Estimates for ideal, clean interfaces

orthorhombic TiGe2(111)/orthorhombic Sr2Ge(100) | estimated r²SCAN+rVV10 (remark: this method failed a lab check: work of separation) | work of separation 1.31 J/m²
Fm-3m NbN(100) on F-43m BAs(100) | estimated r²SCAN+rVV10 (remark: this method failed a lab check: work of separation) | work of separation 1.91 J/m²
cubic CoGa(111)/monoclinic CuAl(001) | estimated r²SCAN+rVV10 | work of separation 3.79 J/m²
film of Ni(111) on SrHfO3(001) | estimated r²SCAN+rVV10 (remark: this method failed a lab check: a work of adhesion's change between two substrates) | work of separation 1.55 J/m²
Fm-3m Pt(100) on I-42m Cu2ZnGeSe4(101) | estimated r²SCAN+rVV10 (remark: this method failed a lab check: work of separation) | work of separation 2.52 J/m²
GdFeO3-type SrRuO3(010)/rhombohedral LiCoO2(10-14) | estimated r²SCAN+rVV10 (remark: this method failed a lab check: work of separation) | work of separation 2.78 J/m²
face-centered cubic Pt(110)/rhombohedral As(0001) | estimated r²SCAN+rVV10 | work of separation 2.31 J/m²
I41/amd ScVO4(100) on P-3m1 PtS2(0001) | estimated r²SCAN+rVV10 | work of separation 0.34 J/m²
A15 Nb3Te(111)/rhombohedral La2GeI2(0001) | estimated r²SCAN+rVV10 (remark: this method failed a lab check: work of separation) | work of separation 0.87 J/m²
I4/mmm Nd2O2Te(103) on P21/m In6S7(100) | estimated r²SCAN+rVV10 | work of separation 0.9 J/m²
cubic Fe(110)/cubic ZrRu(100) | estimated r²SCAN+rVV10 | work of separation 4.32 J/m²
P4/mmm NbIr(101) on P-62m Pd2Si(0001) | estimated r²SCAN+rVV10 | work of separation 3.59 J/m²
monoclinic NbTe2(20-1)/cubic ThN(111) | estimated r²SCAN+rVV10 | work of separation 2.45 J/m²
rhombohedral Sb(01-15)/body-centered cubic Ta(110) | estimated r²SCAN+rVV10 | work of separation 2.59 J/m²
Fm-3m YH2(111) on Pmmn RuB2(110) | estimated r²SCAN+rVV10 | work of separation 2.58 J/m²
P6322 Ni3N(0001) on P42/mnm RuO2(101) | estimated r²SCAN+rVV10 | work of separation 2.9 J/m²
P-421c Pd4S(100) on Pnma NiGe(001) | estimated r²SCAN+rVV10 | work of separation 3.65 J/m²
AlB2-type ThNi2(10-11)/cubic ThO2(111) | estimated r²SCAN+rVV10 (remark: this method failed a lab check: work of separation) | work of separation 1.31 J/m²
cubic LuPd(110)/tetragonal Zr9S2(001) | estimated r²SCAN+rVV10 | work of separation 2.84 J/m²
P63/mmc VP(10-10) on Fm-3m NdS(100) | estimated r²SCAN+rVV10 | work of separation 1.42 J/m²
rutile-type RuO2(100)/cubic SrF2(111) | estimated r²SCAN+rVV10 (remark: this method failed a lab check: work of separation) | work of separation 0.72 J/m²
hexagonal Ru(0001)/tetragonal NbTe4(100) | estimated r²SCAN+rVV10 | work of separation 1.71 J/m²
B2 NdZn(100)/tetragonal Ba3SiO5(001) | estimated r²SCAN+rVV10 (remark: this method failed a lab check: work of separation) | work of separation 1.15 J/m²
Fddd SrN6(001) on P21/c TlAsS2(001) | estimated r²SCAN+rVV10 | work of separation 0.26 J/m²